Machine-learning estimates, not calculations

[ML-r2SCAN+rVV10] P-31c Ti6O(0001) on P-3m1 CaI2(0001) (remark: this method failed a lab check: work of separation): work of separation = 0.36 J/m²